Machine-learning estimates for possibly hypothetical materials (not first-principles results)

| Formula | Method | Remark | Result |
|---|---|---|---|
| Bi<sub>38</sub>Te<sub>62</sub> glass | ML-r2SCAN | a learned potential made the glass | static dielectric constant 36 |
| AuRu on amorphous HfO2 | ML-r2SCAN | a learned potential made the glass; this method failed a lab check | effective work function 4.7 eV |